Estimates, from a fitted model

The room-temperature ML-estimated mean atomic volume of CePo comes to 35 Å³.
The standard ML-estimated energy of formation of Y2.93Th0.07Fe5O12 is -2.67 eV/atom.